K2SrMgBi2 (space group Pmc21)
functional: ML-r²SCAN+rVV10
hole mass: 0.54 m_e

C<sub>8</sub>H<sub>10</sub>BaN<sub>2</sub>S<sub>7</sub> (space group C2/c), (1 0 0) surface plane, from the bulk band edges
functional: ML-r²SCAN+rVV10
ionization potential: 5.25 eV

Ru(0001) on V2C(110) (ζ-Fe2N structure)
functional: ML-r²SCAN+rVV10
remark: this method failed a lab check
work of separation: 4.85 J/m²

Be2Si2AsP3 (space group C2)
functional: ML-G0W0 with spin-orbit coupling
predicted band gap: 1.93 eV

Sm<sub>5</sub>Ir<sub>2</sub>Sn (space group I4/mcm)
functional: ML-r²SCAN, quasi-harmonic to first order
mean linear thermal expansion at 300 K by r2SCAN: 13.2 10⁻⁶/K

Fe<sub>0.81</sub>Co<sub>0.09</sub>P<sub>0.1</sub> glass
functional: ML-r2SCAN meta-GGA
remark: a learned potential made the glass
density: 7.47 g/cm³

Ba<sub>3</sub>In<sub>2</sub>O<sub>6</sub>(001)/Ag<sub>2</sub>ZnSnS<sub>4</sub>(110) interface, fit 2
functional: ML-r²SCAN+rVV10 with HSE06 band edges
valence offset (film less substrate): -0.63 eV

P-4m2 AlInP2(112) [zincblende (110)] on R-3c LaAlO3(11-20)
functional: ML-r²SCAN+rVV10 with HSE06 band edges
valence offset (film less substrate): 3.29 eV

Ba18La6Sn8O5 (space group I4mm), (110) surface
functional: ML-RPBE
adsorption energy of H by RPBE: -0.69 eV

Nb(110) on top of LiGaO<sub>2</sub>(010)
functional: ML-r²SCAN+rVV10 with HSE06 band edges
electron barrier: 0.90 eV

amorphous SiO2/HfO2 with an oxide layer of 50% Ca and 50% Zr, at 10.9×10¹⁴ cations/cm²
functional: ML-r2SCAN meta-GGA
remark: a learned potential made the glass; this method failed a lab check; the HfO2 is largely crystalline
threshold shift: -0.494 V

Y<sub>6</sub>SeO<sub>12</sub> (space group R-3)
functional: ML-r2SCAN meta-GGA
hole mass: 4.7 m_e